Approximate values from a learned model for known or invented materials (not first-principles results):

Formula & Method & Remark & E [GPa] \\
\hline
amorphous GeTeS (atomic ratio Ge:Te:S = 16:57:27) & ML-r²SCAN+rVV10 & a learned potential made the glass & 18.4 \\
amorphous Ti–B–La–O (27 at.% Ti, 5.5 at.% B, 2.1 at.% La and 65.4 at.% O) & ML-r²SCAN+rVV10 & a learned potential made the glass & 110 \\
amorphous Zr43La34Lu23 oxide & ML-r²SCAN+rVV10 & a learned potential made the glass & 109 \\
amorphous Hf–Al–O–N (33.1 at.% Hf, 6.3 at.% Al, 30.3 at.% O and 30.3 at.% N) & ML-r²SCAN+rVV10 & a learned potential made the glass & 168 \\
amorphous Si31Se69 & ML-r²SCAN+rVV10 & a learned potential made the glass & 12.2 \\
amorphous GeTeSe (atomic ratio Ge:Te:Se = 36:15:49) & ML-r²SCAN+rVV10 & a learned potential made the glass & 19.7 \\
amorphous Te53Lu33Zr14 oxide & ML-r²SCAN+rVV10 & a learned potential made the glass & 62 \\
amorphous Zr33Co22Cu27Y18 & ML-r2SCAN & a learned potential made the glass; the modulus is about 15% above a fully relaxed glass's & 66 \\
amorphous Au52Zr30Sr18 oxide & ML-r²SCAN+rVV10 & a learned potential made the glass & 67 \\
amorphous B:H (64 at.% B and 36 at.% H, 2.547 g/cm3) & ML-r²SCAN+rVV10 & a learned potential made the glass & 424 \\
amorphous Si–Mg–O–N (36.3 at.% Si, 7.4 at.% Mg, 8.4 at.% O and 47.8 at.% N) & ML-r²SCAN+rVV10 & a learned potential made the glass & 216 \\
amorphous HfTeS (atomic ratio Hf:Te:S = 14:54:32) & ML-r²SCAN+rVV10 & a learned potential made the glass & 23.7 \\
PdCa glass (atomic ratio Pd:Ca = 67:33) & ML-r2SCAN & a learned potential made the glass; the modulus is about 15% above a fully relaxed glass's & 54 \\
amorphous B–Ta–O (25.9 at.% B, 10.1 at.% Ta and 64 at.% O) & ML-r²SCAN+rVV10 & a learned potential made the glass & 52.2 \\
amorphous Zr–Ge–O (31.3 at.% Zr, 2 at.% Ge and 66.7 at.% O) & ML-r²SCAN+rVV10 & a learned potential made the glass & 137 \\
WGe glass (atomic ratio W:Ge = 77:23) & ML-r2SCAN & a learned potential made the glass; the modulus is about 15% above a fully relaxed glass's & 187 \\
amorphous Ge–Ti–Ta–Si–O (9.3 at.% Ge, 9 at.% Ti, 7.1 at.% Ta, 6.8 at.% Si and 67.8 at.% O) & ML-r²SCAN+rVV10 & a learned potential made the glass & 70 \\
amorphous Mg–Zn–Sn–In–O (15.7 at.% Mg, 11.4 at.% Zn, 8.7 at.% Sn, 7.9 at.% In and 56.3 at.% O) & ML-r²SCAN+rVV10 & a learned potential made the glass & 117 \\
amorphous Si–P–La–Ca–O (17.5 at.% Si, 9.6 at.% P, 4.3 at.% La, 1.7 at.% Ca and 67 at.% O) & ML-r²SCAN+rVV10 & a learned potential made the glass & 58 \\
amorphous Ta46Sn46Al8 oxide & ML-r²SCAN+rVV10 & a learned potential made the glass & 111 \\
amorphous Al–Mg–Ge–Si–O (15.6 at.% Al, 15.6 at.% Mg, 6.2 at.% Ge, 3.7 at.% Si and 58.8 at.% O) & ML-r²SCAN+rVV10 & a learned potential made the glass & 118 \\
NiTaSi glass (atomic ratio Ni:Ta:Si = 67:14:19) & ML-r2SCAN & a learned potential made the glass; the modulus is about 15% above a fully relaxed glass's & 146 \\
amorphous Ta49Ge34Zn17 oxide & ML-r²SCAN+rVV10 & a learned potential made the glass & 81 \\
amorphous Fe40Co35Y17N8 & ML-r2SCAN & a learned potential made the glass; the modulus is about 15% above a fully relaxed glass's & 105 \\